# Properties predicted by machine learning for possibly hypothetical materials

## HfZrO4 in P21
ML-DFT (r2SCAN) results
average linear thermal expansivity at T = 300 K: 6.8 ppm/K

## BaZrO₃(110) covered by WS₂(0001)
ML-r2SCAN+rVV10 with HSE06 band edges results
band offset VBM(WS₂) − VBM(BaZrO₃): 1.68 eV

## orthorhombic MgGaSbTe in Pmn2₁
ML-DFT (r2SCAN) results
high-frequency dielectric constant ε∞ (r2SCAN): 8.8

## monoclinic La₆NTe₅ in C2/m, (1 0 0) surface
ML-DFT (r2SCAN) results
surface energy per unit area: 0.47 J m-2